Predictions of a model fitted to DFT for real and hypothetical materials (not simulated directly):

Within ML-r2SCAN and r2SCAN+rVV10, barium tin sulfide (BaSnS3) [Pnma] is found to have a static dielectric constant of 15.6.
Within ML-r2SCAN and r2SCAN+rVV10, DyN2C3 [P2_1/m] is found to have a static dielectric constant of 10.8.
Within ML-r2SCAN+U, magnesium chromium oxide (MgCrO4) [I-4] is found to have a static dielectric constant of 4.18.
calcium nickel tin oxide (CaNi3Sn4O8) [P2_1/c] was studied in ML-HSE06, where its static dielectric constant equals 14.9.